These calculated values have been blurred a little, so none is exact

Within approximate HSE06, a carbon-on-oxygen substitution next to a lanthanum-on-zirconium substitution in HZO (space group Pc, no. 7) (compositionally ordered alloy) is found to have a pair binding energy for (C_O–La_Zr)[0] formed from C_O[+1] + La_Zr[−1] (energy cost of separating the pair) of 1.27 eV.

A hafnium-on-silicon substitution in beta-silicon nitride was studied in approximate HSE06 (remark: some electrons of Hf_Si(-2) may be the host's own), where its (−2/−1) thermodynamic transition level above the valence band edge equals 5.32 eV.

Within approximate r²SCAN, W migration by the interstitial mechanism in GaN (space group P63mc) (wurtzite, charge +2, unpaired electrons: 2) is found to have a migration barrier within the (0 0 1) plane of 1.12 eV.

Within approximate HSE06, a copper-on-zinc substitution next to a missing oxygen atom in wurtzite zinc oxide is found to have a (+1/+2) thermodynamic transition level below the conduction band edge of 0.89 eV.

Fluorine diffusing interstitially in diamond-cubic silicon (singly negative) was studied in approximate r²SCAN, where its E_mig for 3D diffusion equals 0.12 eV.

Within approximate HSE06, antimony diffusing interstitially in garnet YAG (net charge +5) (remark: In r2SCAN a form with the displaced host atom further from the guest, or the host further rearranged, lies up to 0.6 eV below the lowest compact form) is found to have an E_mig for 3D diffusion of 2.88 eV.

N on Ge's site next to interstitial F in diamond-cubic Ge (space group Fd-3m) was studied in approximate HSE06, where its pair binding energy for neutral pair from neutral constituents (energy cost of separating the pair) equals 1.33 eV.

Within approximate r²SCAN, copper-vacancy-assisted migration of copper-site manganese in fcc copper is found to have an E_mig for 3D diffusion of 0.76 eV.

A nitrogen-on-oxygen substitution next to fluorine at an interstitial site in cubic indium oxide was studied in approximate HSE06 (remark: N_O–F_i(+3) can rearrange into a lower defect; N_O–F_i(+3) is lower with its parts further apart; N_O–F_i can rearrange into a lower defect; F_i can rearrange into a lower defect), where its pair binding energy for (N_O–F_i)[+3] formed from N_O[+4] + F_i[−1] (energy cost of separating the pair) equals 0.79 eV.

Within approximate HSE06, a magnesium-on-aluminum substitution next to a missing oxygen atom in α-alumina is found to have a pair binding energy for (Mg_Al–v_O)[0] formed from Mg_Al[−1] + v_O[+1] (energy cost of separating the pair) of 0.49 eV.

A beryllium-on-boron substitution next to a beryllium-on-boron substitution in h-boron nitride was studied in approximate HSE06, where its pair binding energy for (Be_B–Be_B)[−2] formed from Be_B[−1] + Be_B[−1] (energy cost of separating the pair) equals -1.68 eV.

Within approximate HSE06, a tin-on-gallium substitution next to a zirconium-on-gallium substitution in monoclinic gallium oxide is found to have a pair binding energy for neutral pair from neutral constituents (energy cost of separating the pair) of -0.11 eV.

A lithium-on-zinc substitution next to a zinc-on-gallium antisite in IGZO (space group P2/m, no. 10) (compositionally ordered alloy) was studied in approximate HSE06, where its (−1/0) thermodynamic transition level above the valence band edge equals 0.93 eV.

Within approximate HSE06, a magnesium-on-gallium substitution next to hydrogen at an interstitial site in zinc-blende gallium phosphide (space group F-43m, no. 216) is found to have a (−2/0) thermodynamic transition level above the valence band edge of 1.75 eV.

Fe migration by the interstitial mechanism in Sc2O3 (space group Ia-3) (bixbyite, charge +3, unpaired electrons: 5) was studied in approximate r²SCAN, where its E_mig for 3D diffusion equals 1.35 eV.

Hydrogen at an interstitial site next to hydrogen at an interstitial site in rutile germanium dioxide (space group P42/mnm, no. 136) was studied in approximate HSE06, where its pair binding energy for (H_i–H_i)[+2] formed from H_i[+1] + H_i[+1] (energy cost of separating the pair) equals -0.54 eV.

Within approximate r²SCAN, sulfur-vacancy-assisted migration of sulfur-site nitrogen in zinc-blende ZnS (singly negative) (remark: The lowest form's or the saddle's largest moves, in the smaller cell and then in HSE06, add up to over 0.8 Å, so HSE06's value is less sure) is found to have an E_mig for 3D diffusion of 3.62 eV.

Within approximate HSE06, a silicon-on-hafnium substitution next to a titanium-on-hafnium substitution in baddeleyite-type hafnium oxide (remark: Si_Hf–Ti_Hf(-4) may not be converged; some electrons of Si_Hf(-2) may be the host's own) is found to have a pair binding energy for (Si_Hf–Ti_Hf)[−4] formed from Si_Hf[−2] + Ti_Hf[−2] (energy cost of separating the pair) of -0.13 eV.

As migration by the interstitial mechanism in SiC (space group P63mc) (4H, charge +1, unpaired electrons: 2) was studied in approximate HSE06 (remark: If the spin changes on the way, to 0 unpaired electrons, the barrier in HSE06 could be as low as 3.06 eV), where its migration barrier within the (0 0 1) plane equals 2.95 eV.

Within approximate r²SCAN, magnesium-vacancy-assisted migration of magnesium-site nickel in rock-salt magnesium oxide (doubly negative, unpaired electrons: 2) is found to have an E_mig for 3D diffusion of 2.01 eV.

Within approximate HSE06, an oxygen-on-arsenic substitution next to an oxygen-on-arsenic substitution in cubic aluminum arsenide (remark: the host may rearrange around O_As–O_As(0)) is found to have a pair binding energy for Fermi energy at mid-gap (energy cost of separating the pair) of 1.17 eV.

Within approximate HSE06, a carbon-on-sulfur substitution next to a rhenium-on-molybdenum substitution in molybdenite (molybdenum disulfide) (space group P63/mmc, no. 194) (remark: the donor level of Re_Mo is probably too deep) is found to have a pair binding energy for Fermi energy at the valence band edge (energy cost of separating the pair) of -0.05 eV.

Within approximate HSE06, C on N's site next to interstitial H in wurtzite AlN (space group P63mc) (remark: C_N–H_i(+4) may not be converged) is found to have a pair binding energy for (C_N–H_i)[+4] formed from C_N[+3] + H_i[+1] (energy cost of separating the pair) of 0 eV.

Within approximate HSE06, Al on Ti's site next to a vacancy of O in anatase TiO2 (space group I41/amd) is found to have a pair binding energy for neutral pair from neutral constituents (energy cost of separating the pair) of 3.07 eV.